Estimated by a model fitted to DFT

Crystal & Method & Remark & W$_{sep}$ [J/m2] \\
\hline
DyH$_{2}$(111)/LaGa$_{2}$(0001) interface & surrogate r2SCAN+rVV10 & - & 1.82 \\
ThSe(100)/ScAl$_{3}$(111) interface & surrogate r2SCAN+rVV10 & - & 1.54 \\
TiRu(110)/Fe(110) interface & surrogate r2SCAN+rVV10 & - & 4.65 \\
P-3m1 PtTe2(0001) on Fm-3m NdS(100) & surrogate r2SCAN+rVV10 & - & 0.84 \\
SmSF(001)/MgBr$_{2}$(0001) interface & surrogate r2SCAN+rVV10 & - & 0.18 \\
NdGa$_{2}$(0001)/Sn(101) interface & surrogate r2SCAN+rVV10 & - & 2.12 \\
BaAg$_{5}$(11$\bar{2}$1)/SrTe(100) interface & surrogate r2SCAN+rVV10 & this method failed a lab check: work of separation & 0.63 \\
SrBiO$_{3}$(10$\bar{1}$)/PbSe(110) interface & surrogate r2SCAN+rVV10 & - & 0.99 \\
Ba(110) on LaOCl(001) (matlockite structure) & surrogate r2SCAN+rVV10 & this method failed a lab check: a work of adhesion's change between two substrates & 0.47 \\
P63/mmc YCuO2(11-22) on C2/m Ga2O3(100) & surrogate r2SCAN+rVV10 & - & 1.1 \\
Pd$_{7}$Se$_{4}$(010)/Nb$_{5}$N$_{6}$(10$\bar{1}$0) interface & surrogate r2SCAN+rVV10 & - & 2.85 \\
Mo$_{3}$Si(110)/YNi$_{2}$(110) interface & surrogate r2SCAN+rVV10 & - & 5.2 \\
Ir(001) deposited on C-terminated ζ-Fe2N-type W$_{2}$C(110) & surrogate r2SCAN+rVV10 & this method has passed no lab check, and failed one on pairs that react & 4.47 \\
Pb(001) on Si-ended La2SiO5(010) (X1 oxyorthosilicate structure) & surrogate r2SCAN+rVV10 & this method failed a lab check: a work of adhesion's change between two substrates & 0.41 \\
cubic GaN(110)/CaCN$_{2}$(01$\bar{1}$2) interface & surrogate r2SCAN+rVV10 & - & 0.95 \\
fcc Co(100)/K$_{2}$S$_{3}$(100) interface & surrogate r2SCAN+rVV10 & this method failed a lab check: work of separation & 1.87 \\
ScB2(11-20) deposited on K2PtCl4(201) & surrogate r2SCAN+rVV10 & this method failed a lab check: work of separation & 0.66 \\
rhombohedral GeTe(11$\bar{2}$0)/Sr$_{2}$SnS$_{4}$(010) interface & surrogate r2SCAN+rVV10 & - & 0.46 \\
Cd(0001)/Pd(100) interface & surrogate r2SCAN+rVV10 & - & 3.15 \\
AuSn$_{4}$(010)/ZrMo$_{2}$(111) interface & surrogate r2SCAN+rVV10 & - & 3.56 \\
YGa$_{2}$(11$\bar{2}$0)/BaB$_{2}$O$_{4}$(11$\bar{2}$0) interface & surrogate r2SCAN+rVV10 & this method failed a lab check: work of separation & 1.32 \\
Pb$_{2}$ZrTiO$_{6}$(100) [perovskite (110)]/LaScO$_{3}$(100) interface & surrogate r2SCAN+rVV10 & - & 2.79 \\
Cu(111) deposited on X2 oxyorthosilicate-type Y$_{2}$SiO$_{5}$($\bar{1}$11) & surrogate r2SCAN+rVV10 & this method failed a lab check: a work of adhesion's change between two substrates & 1.16 \\
BaO(100)/DyCl$_{3}$(001) interface & surrogate r2SCAN+rVV10 & - & 0.35 \\
P4/mmm MnPt(001) on I-42d CdSnAs2(100) & surrogate r2SCAN+rVV10 & this method failed a lab check: work of separation & 2.13 \\
Li(110)/NbPd$_{3}$(001) interface & surrogate r2SCAN+rVV10 & - & 2.62 \\
I4/mcm Nb5Si3(100) on Pm-3m TmIn3(100) & surrogate r2SCAN+rVV10 & - & 2.91 \\
NiMnSb(100)/KDyS$_{2}$(10$\bar{1}$4) interface & surrogate r2SCAN+rVV10 & this method failed a lab check: work of separation & 1.66 \\
HfTe$_{2}$(0001)/Ru(10$\bar{1}$0) interface & surrogate r2SCAN+rVV10 & - & 1.55 \\
cubic La(110)/BaBiO$_{3}$(10$\bar{1}$) interface & surrogate r2SCAN+rVV10 & this method failed a lab check: work of separation & 4 \\
Ti(0001) on Ti-ended Ti2SC(0001) (211 MAX structure) & surrogate r2SCAN+rVV10 & this method has passed no lab check, and failed one on pairs that react & 4.22 \\
Cmcm BaPd(010) on Cmce Ga(100) & surrogate r2SCAN+rVV10 & - & 1.27 \\